Output of a DFT surrogate for real and hypothetical materials.

ML-DFT-r2SCAN predicts that La2Pd3Ga4Sn (P-4m2) has a worst-axis ρ0λ of 40 ×10⁻¹⁶ Ω m².

ML-DFT-r2SCAN gives SbMo2Sn2 (P4/mbm) a worst-axis ρ0λ of 35 ×10⁻¹⁶ Ω m².

ML-r²SCAN+rVV10 predicts that Ba6Ge3Ir2Rh (P3221) has a worst-axis ρ0λ of 110 ×10⁻¹⁶ Ω m².

ML-DFT-r2SCAN predicts that Hf2Zn2Te (Cmmm) has a worst-axis ρ0λ of 36 ×10⁻¹⁶ Ω m².

ML-DFT-r2SCAN predicts that Mg2In4Pt11Au5 (P3m1) has a worst-axis ρ0λ of 30 ×10⁻¹⁶ Ω m².

ML-DFT-r2SCAN predicts that AlZr3Ru2 (P4/mmm) has a worst-axis ρ0λ of 38 ×10⁻¹⁶ Ω m².

ML-DFT-r2SCAN gives Sc2HfZn9 (R-3m) a worst-axis ρ0λ of 15 ×10⁻¹⁶ Ω m².

ML-DFT-r2SCAN gives Y6BiS2 (C2/m) a worst-axis ρ0λ of 67 ×10⁻¹⁶ Ω m².

ML-DFT-r2SCAN gives InZn2 (I4/mmm) a worst-axis ρ0λ of 9 ×10⁻¹⁶ Ω m².

ML-DFT-r2SCAN gives Cr2Ni2Mg (P4/mbm) a worst-axis ρ0λ of 34 ×10⁻¹⁶ Ω m².

ML-DFT-r2SCAN gives Zn4Cu5Bi4 (R3m) a worst-axis ρ0λ of 26 ×10⁻¹⁶ Ω m².

ML-DFT-r2SCAN gives SrTlSn3 (C2/m) a worst-axis ρ0λ of 38 ×10⁻¹⁶ Ω m².

ML-DFT-r2SCAN gives Ca3MgCu4 (P4/mmm) a worst-axis ρ0λ of 14 ×10⁻¹⁶ Ω m².

ML-DFT-r2SCAN predicts that TaAuGa2 (P4/mmm) has a worst-axis ρ0λ of 16 ×10⁻¹⁶ Ω m².

ML-DFT-r2SCAN predicts that Sr2Pd4AgIn3 (P-4m2) has a worst-axis ρ0λ of 24 ×10⁻¹⁶ Ω m².

ML-DFT-r2SCAN gives HfTi5Ag4Pt2Au6 (P4/mmm) a worst-axis ρ0λ of 36 ×10⁻¹⁶ Ω m².

ML-DFT-r2SCAN gives Ni5CuPd3 (P-62m) a worst-axis ρ0λ of 11 ×10⁻¹⁶ Ω m².

ML-DFT-r2SCAN gives Ti5BeZn2 (I4/mmm) a worst-axis ρ0λ of 35 ×10⁻¹⁶ Ω m².

ML-DFT-r2SCAN predicts that La3InSn4Ru2 (Cc) has a worst-axis ρ0λ of 42 ×10⁻¹⁶ Ω m².

ML-DFT-r2SCAN gives Ba2Zr2Ru (C2/c) a worst-axis ρ0λ of 54 ×10⁻¹⁶ Ω m².

ML-DFT-r2SCAN gives Sr2Pd4Al3As (P-4m2) a worst-axis ρ0λ of 47 ×10⁻¹⁶ Ω m².

ML-DFT-r2SCAN gives Tb5Ge3C (R-3m) a worst-axis ρ0λ of 48 ×10⁻¹⁶ Ω m².

ML-DFT-r2SCAN predicts that TiWSi (I4/mmm) has a worst-axis ρ0λ of 18 ×10⁻¹⁶ Ω m².

ML-DFT-r2SCAN predicts that TaHf2B6 (P6/mmm) has a worst-axis ρ0λ of 11 ×10⁻¹⁶ Ω m².

ML-DFT-r2SCAN gives Pt4AuAl3 (P4/mmm) a worst-axis ρ0λ of 18 ×10⁻¹⁶ Ω m².

ML-DFT-r2SCAN predicts that Fe3Te2Ir2Pd6 (C2/m) has a worst-axis ρ0λ of 42 ×10⁻¹⁶ Ω m².

ML-DFT-r2SCAN gives ErCuSn (P63/mmc) a worst-axis ρ0λ of 46 ×10⁻¹⁶ Ω m².

ML-r²SCAN+rVV10 gives Cu2ZnTe3 (Cc) a worst-axis ρ0λ of 21 ×10⁻¹⁶ Ω m².

ML-DFT-r2SCAN gives YNi5Ge3 (Pnma) a worst-axis ρ0λ of 35 ×10⁻¹⁶ Ω m².

ML-DFT-r2SCAN predicts that La6Zn2Mg (Immm) has a worst-axis ρ0λ of 35 ×10⁻¹⁶ Ω m².

ML-r²SCAN+rVV10 gives Y8SnSb3Te4 (R-3m) a worst-axis ρ0λ of 24 ×10⁻¹⁶ Ω m².

ML-DFT-r2SCAN predicts that Ti2NbAl5 (I4/mmm) has a worst-axis ρ0λ of 17 ×10⁻¹⁶ Ω m².